Task: estimate the ML-r²SCAN result for hexagonal scandium nickel germanide Sc2Ni3Ge (P63/mmc).
Answer: bare plasma frequency ω_pl 2.96 eV

Q: What does ML-r2SCAN+rVV10 give for trigonal Tl2TeO3 (P-3m1)?
A: The predicted band-gap energy is 2.10 eV.

Q: What does an ML model of a learned potential give for Ge0.37Sb0.13S0.5 glass?
A: The volumetric mass density is 3.75 g/cm3.

Task: estimate the ML-GW (G0W0 from r2SCAN) result for rhombohedral Y2As4O9 (R-3c).
Answer: predicted band-gap energy 6.10 eV